# ML estimates for known or invented materials (not first-principles results)

## rhombohedral S8 Sn3 Ti1 Y3 (R-3m, No. 166)
ML-r2SCAN+rVV10 results
permittivity at 633 nm (ε2): 4.3

## triclinic C2 Ga1 Ir5 Nb2 (P1, No. 1)
ML-DFT (r2SCAN) results
permittivity at 633 nm (ε2): 26.5

## tetragonal Ca1 La3 Ni4 (P4/mmm, No. 123)
ML-DFT (r2SCAN) results
permittivity at 633 nm (ε2): 21.6

## tetragonal Au1 Zr1 (P4/mmm, No. 123)
ML-DFT (r2SCAN) results
permittivity at 633 nm (ε2): 9.0

## hexagonal Co1 Mg1 Tb1 (P-62m, No. 189)
ML-DFT (r2SCAN) results
permittivity at 633 nm (ε2): 24.1

## rhombohedral Cu1 Ni2 Ti4 (R-3m, No. 166)
ML-DFT (r2SCAN) results
permittivity at 633 nm (ε2): 16.6

## orthorhombic Ca5 La1 Mg6 (Immm, No. 71)
ML-DFT (r2SCAN) results
permittivity at 633 nm (ε2): 10.8

## orthorhombic Os1 Ti1 Y1 (Pnma, No. 62)
ML-DFT (r2SCAN) results
permittivity at 633 nm (ε2): 21.2